Estimated by a model fitted to DFT

CoSi (110)/Mo (110) junction; ML-estimated r2SCAN+rVV10; work of separation: 4.49 J/m²
HoMg (110)/OsAl2 (101) junction; ML-estimated r2SCAN+rVV10 (remark: this method failed a lab check: work of separation); work of separation: 2.99 J/m²
LaCd (111)/Ta2N (11-2-1) junction; ML-estimated r2SCAN+rVV10; work of separation: 2.34 J/m²
In (101)/Na3Sb (0001) junction; ML-estimated r2SCAN+rVV10 (remark: this method failed a lab check: work of separation); work of separation: 0.74 J/m²